Task: estimate the ML-r²SCAN result for Pd3MgCa3 (Cmcm).
Answer: shear modulus 24.1 GPa

Task: estimate the ML-r2SCAN+rVV10 result for CuBaSb (P63/mmc).
Answer: plasma frequency 0.70 eV

Q: What does ML-HSE give for the (100) surface of Ca2ZnSb2 (Cmc21) (from the bulk band edges)?
A: The ionization energy is 3.96 eV.

Q: What does ML-r²SCAN give for Sr7La2Ge3SO8 (Cmcm)?
A: The bulk modulus is 71 GPa.

Task: estimate the ML-r2SCAN with HSE06 band edges result for the TaC/AlAs(110) interface (remark: this method failed a lab check).
Answer: electron barrier 0.62 eV

Q: What does ML-r2SCAN+rVV10 give for C6H3KN2O4 (Cc)?
A: The hole mass is 11.9 m_e.

Task: estimate the ML-HSE result for FeCo3S8 (R-3) (remark: without LO-TO splitting).
Answer: top optical phonon 455 cm-1

Task: estimate the ML-r2SCAN+U result for U2CrAgPdO9 (Pnma).
Answer: electronic permittivity 7.04